Formula, Space group, System, Functional, Formation energy of a close antisite pair [eV]
BaZnPtTe3, Pmc21, "one platinum and one tellurium atom with their lattice sites swapped, charge: 0", ML-DFT-r2SCAN, 2.1